Calculated results with some random noise added

According to approximate HSE06, a H–vacancy defect pair (H_i–V_La) in A-lanthanum(III) oxide has a complex binding energy ((V_La–H_i)^2- from V_La^3- + H_i^+, positive means attraction) of 1.49 eV.

According to approximate HSE06, a Sc–N defect pair (ScZr–NO) in baddeleyite (zirconium oxide) (remark: N_O–Sc_Zr(+4) may not be converged; the host may rearrange around N_O–Sc_Zr(+3)) has a transition level (3+/4+) above Ev of 0.94 eV.